Machine-learning estimates, not calculations

P63/mmc NbSe2(0001) on Fm-3m Mg2Sn(111) was studied in ML-predicted r2SCAN+rVV10 (remark: this method failed a lab check: work of separation), where its work per unit area to separate the interface into two free surfaces equals 0.96 J/m2.